According to ML-r²SCAN, Ag3 Ga8 Mg2 [C2/m, monoclinic] has an estimated E_g of 0.00 eV.
According to ML-r²SCAN, Hf1 Si1 [Pnma, orthorhombic] has an α_V/3 at 300 K of 7.3 10⁻⁶/K.
According to an ML model of the study of adsorption in HSE06+D4 (starting from r2SCAN's structures), the (001) Al1 Cr1 O3 surface [C2/m, monoclinic] has an adsorption energy ΔE_F calculated with HSE06+D4 of -0.69 eV.
At the ML-r2SCAN with HSE06's shift level, amorphous Y₃₀.₉Hf₉.₃Ta₂.₁O₃₂.₃N₂₅.₄ (remark: a learned potential made the glass; this method failed a lab check) shows an estimated Tauc gap of 3.25 eV.